Surrogate-model predictions

crystal & functional & remark & work of separation [J/m²] \\
\hline
P63/mmc Ti(0001) on Fm-3m Cu(110) & surrogate r²SCAN+rVV10 & - & 4.12 \\
InSe(0001) (P6_3/mmc)/rhombohedral RbYS2(0001) interface & surrogate r²SCAN+rVV10 & - & 0.23 \\
Pm-3m MgPd(110) on I-42d CuInTe2(103) & surrogate r²SCAN+rVV10 & this method failed a lab check: work of separation & 1.38 \\
tetragonal Hf5Te4(110)/mullite-type Bi2Al4O9(010) interface & surrogate r²SCAN+rVV10 & this method failed a lab check: work of separation & 1.14 \\